ML estimates for possibly hypothetical materials (not calculations)

At the ML-r2SCAN+rVV10 level, monoclinic Ag2SiS3(001) on hexagonal CaIn2P2(0001) (remark: this method failed a lab check) shows an ideal work of separation of 1.1 J m-2. According to ML-r2SCAN+rVV10, Sb14Sn8Te78 glass (remark: a learned potential made the glass) has a formation energy relative to the pure elements of 0.0 eV per atom. According to an ML model of a learned potential, Ge16Sb10Se67Si7 glass has a mass density of 4.1 g/cm^3. According to ML-HSE06+SOC, an InxGa1−xAs (x = 0.375)/In0.4375Al0.375Ga0.1875As heterostructure, pseudomorphic on In0.125Ga0.875As(001) (remark: this method failed a lab check) has a band offset VBM(In0.375Ga0.625As) − VBM(In0.4375Al0.375Ga0.1875As) of 0.2 eV. According to ML-r2SCAN+rVV10, Li2GeN2 (P21/m) has an estimated bandgap of 3.2 eV. According to ML-r2SCAN+rVV10, NaAuBi (C2/m) has a shear modulus G of 13 GPa. According to ML-r2SCAN meta-GGA, a Ga3Re4Ta(2 1 1) slab (Im-3m) has a specific surface energy of 1.9 J m-2. At the ML-r2SCAN+rVV10 level, the single-layer SnS2/Zr(0001) interface shows an energy per unit area to separate the interface into unrelaxed slabs of 8.7 J m-2. According to ML-r2SCAN meta-GGA, Pd14Sn11MgSr3 (R-3m) has an estimated bandgap of 0.0 eV. According to ML-r2SCAN meta-GGA, MoBa2O3F4 (Cc) has an ion-clamped dielectric constant (r²SCAN) of 3.1. At the ML-HSE06+SOC level, an AlAs1−xPx (x = 0.5625)/InSb heterostructure, pseudomorphic on GaAs(001) (remark: this method failed a lab check) shows a band offset CBM(InSb) − CBM(AlAs0.4375P0.5625) of -0.2 eV. According to ML-r2SCAN+rVV10, Fm-3m Xe(110) on I-42d CuGaSe2(101) (remark: this method failed a lab check) has an ideal work of separation of 0.1 J m-2. According to ML-HSE06+D3, Ba2NF (I-42d) has an estimated bandgap of 1.9 eV. At the ML-r2SCAN+rVV10 with HSE06 band edges level, a monoclinic HfTe3(001) contact to trigonal Pr2O2Se(01-11) (remark: this method failed a lab check; 4f levels left out) shows an n-type barrier height of 2.7 eV. At the ML-r2SCAN with HSE06's shift level, amorphous As32Sb28Zr40 (remark: a learned potential made the glass; this method failed a lab check) shows an estimated E_g (Tauc) of 1.8 eV. According to ML-r2SCAN+rVV10, P-4m2 InGaSb2(112) [zincblende (110)] on Fd-3m ZrMo2(111) (remark: this method failed a lab check) has an ideal work of separation of 3.0 J m-2. At the ML-r2SCAN+U+rVV10 level, FrNiBr3 (C222) shows an effective hole mass of 2.7 m₀. According to ML-r2SCAN+rVV10, Zr0.44Hf0.43Ge0.13O2 glass (remark: a learned potential made the glass) has a mass density of 7.1 g/cm^3. At the ML-HSE06 hybrid DFT level, SrRbAs (F-43m) shows an estimated bandgap of 1.7 eV. According to ML-r2SCAN+rVV10 with HSE06 band edges, K(110) on LiTaO3(10−10) (lithium niobate structure) has an n-type barrier height of 0.3 eV. At the ML-r2SCAN+U and HSE06 level, CrMgF5 (P21/c) shows an ion-clamped dielectric constant of 2.2. According to ML-r2SCAN meta-GGA, Au3Mn/amorphous HfO2 (remark: a learned potential made the glass; this method failed a lab check) has an EWF of 4.6 eV. According to ML-HSE06 hybrid DFT, N on O's site in Ba2BiSbO6 (C2/m) (remark: further charges may be stable) has a (0/−) acceptor level above the valence band of 0.6 eV. According to ML-r2SCAN+rVV10, GaMn5Se8 (F-43m) has an incompressibility of 67 GPa. At the ML-r2SCAN+rVV10 with HSE06 band edges level, a cubic Nb(111) contact to trigonal CaMg2Bi2(10-11) (remark: this method failed a lab check) shows an n-type barrier height of 0.4 eV. According to ML-DD-RSH-CAM, Al at the Ge position in SrCa2Li4Ge2N6 (C2/m) (remark: further charges may be stable) has a (+/0) donor level above the valence band of 0.6 eV. At the ML-r2SCAN+rVV10 with HSE06 band edges level, monolayer SnSe on Fe(110) (remark: this method failed a lab check) shows an n-type barrier height of 0.8 eV. At the ML-r2SCAN meta-GGA level, Be3Ti/amorphous SiO2 (remark: a learned potential made the glass) shows a work per unit area to separate the interface without relaxation of 2.5 J m-2. At the ML-r2SCAN meta-GGA level, Mo2HB (P63/mmc) shows a shear modulus G of 153 GPa. At the ML-r2SCAN+rVV10 with HSE06 band edges level, the trigonal La2O2S(0001)/orthorhombic MgTe2O5(001) interface shows a band offset VBM(La2O2S) − VBM(MgTe2O5) of -0.5 eV. At the ML-r2SCAN+rVV10 level, ZrGaTePdF9 (P-1) shows an estimated bandgap of 1.4 eV. At the ML-r2SCAN meta-GGA level, amorphous Y53Al41S6 oxide (remark: a learned potential made the glass) shows an energy of formation (E_form) of -3.4 eV per atom.